Every entry in this file is a machine-learned estimate of what the listed functional would return, not a calculated or measured result. Some random noise has been added.

Note on the TiN(001)/NbB(010) interface after the addition of 0.44 ML of F (remark: this method has passed no lab check, and failed one on pairs that react): relaxed separation work with ML-estimated r2SCAN+rVV10 is 1.4 J/m2.
For a pair made of a molybdenum-for-germanium substitution and interstitial hydrogen in rutile GeO$_{2}$ (P4$_{2}$/mnm, #136), ML-estimated HSE06 hybrid DFT gives the E$_{b}$ (positive means attraction) for neutral pair from neutral constituents as 2.3 eV.
In ML-estimated HSE06 hybrid DFT, the binding energy E$_{b}$ (neutral pair from neutral constituents, isolated defects minus complex) associated with the $\mathrm{Sb_{S}}$–$\mathrm{Si_{W}}$ center in 2H-tungsten disulphide is about 0.4 eV.
The ML-estimated r2SCAN+rVV10 result for the impurity-modified work of separation of the Li(110)/Nb-terminated NbB₂(0001) boundary decorated with S at an areal density of 3.6 nm^-2 (remark: this method has passed no lab check, and failed one on pairs that react) is 2.3 J/m2.
The ML-estimated HSE06 hybrid DFT functional places the complex binding energy (neutral defects, positive means attraction) for the nickel–phosphorus complex (Ni$_\text{B}$–P$_\text{N}$) in zincblende boron nitride at 1.1 eV.
Entry for Ir(111) on RuO₂(101) with 7.2 atoms of S per square nanometre trapped beneath the film (remark: not checked against measurements): ML-estimated r2SCAN meta-GGA work of adhesion (energy per area to part the interface into relaxed surfaces, leaving the impurity where the energy is lower) = 0.1 J/m2.
With exchange and correlation described by ML-estimated r2SCAN meta-GGA, the segregation energy (energy change on moving the dopant from inside the semiconductor to its most stable interface site) for an extra F atom between lattice sites at the interface of SiGe(001) with an overlayer of YRh₂ (remark: an idealized interface) is -2.2 eV.
For ScB₂(101̄1) coated with Ca(001), with 1.88 ML of C at the boundary (remark: not checked against measurements), we find the ML-estimated r2SCAN meta-GGA interfacial work of separation to be 1.6 J/m2.
In the ML-estimated HSE06 hybrid DFT description of Ag on Ge's site next to interstitial Mn in diamond-cubic Ge (Fd-3m), the pairing energy (positive if bound) for neutral pair from neutral constituents is 2.13 eV.
Density functional theory with ML-estimated HSE06 hybrid DFT puts the binding energy Eb (neutral defects, isolated defects minus complex) for interstitial Cu next to interstitial N (Cu_i–N_i) in CuAu-type In0.5Ga0.5As (chemically ordered alloy) at 1.8 eV.
Result for an interface between VGe₂ (CrSi2 type) and Si(110) containing a single Sb atom replacing Si (remark: an idealized interface), ML-estimated r2SCAN meta-GGA level, dopant segregation energy (best interface site relative to the semiconductor interior, negative if the interface is preferred): -1.1 eV.
We report the ML-estimated HSE06 hybrid DFT E_bind for neutral pair from neutral constituents (positive = bound) for a Cl–Zn defect pair (Clᵢ–Zn_{W}) in 2H-tungsten(IV) selenide (P6₃/mmc) as about 0.7 eV.
The ML-estimated HSE06 hybrid DFT prediction for the binding energy (positive if they attract) (between neutral defects) of a niobium–titanium defect pair (Nb_C–Ti_C) in cubic diamond (carbon) is 1.7 eV.
The short answer is that the ML-estimated HSE06 hybrid DFT pair stabilization energy (energy saved by combining two neutral defects into a neutral complex) for a complex of the Fe adatom and one Li atom adsorbed on the sheet at nearest-neighbour separation in single-layer WSe₂ is 1.0 eV.
Q: What is the ML-estimated HSE06 hybrid DFT complex binding energy (neutral pair from neutral constituents, energy cost of separating the pair) for Ga_Be–Br_O in wurtzite BeO (P6₃mc)? A: about 0.50 eV.
The ML-estimated r2SCAN meta-GGA value of the bulk-to-interface transfer energy (dopant energy at the best interface site minus that in the semiconductor) for ScSi on Ge(001) with the C-on-Ge substitution at the interface (remark: an idealized interface) is about -1.66 eV.
At the ML-estimated HSE06 hybrid DFT level, the association energy (neutral pair from neutral constituents, positive = bound) for Cl at the N position next to the Zr interstitial in h-BN (P63/mmc, hexagonal) is about 2.4 eV.
For the Bi_Si substitutional defect at the junction of MoNi₄ and Si(111) (remark: an idealized interface), the ML-estimated r2SCAN meta-GGA segregation energy per dopant atom is -1.05 eV.
